Neural-network predictions for possibly hypothetical materials (not first-principles results)

ML-r²SCAN+rVV10 predicts that Ba5PrSe6 (Pc) has a plasma frequency of 2.04 eV.

ML-DFT-r2SCAN predicts that Au4Al4Zr5Y4Ba3 (P3m1, #156) has a plasma frequency of 1.80 eV.

ML-DFT-r2SCAN gives Sn3GaPd4La2 (P-4m2, #115) a plasma frequency of 4.33 eV.

ML-DFT-r2SCAN predicts that WNi10Be4Ta14 (P4/mmm, #123) has a plasma frequency of 3.41 eV.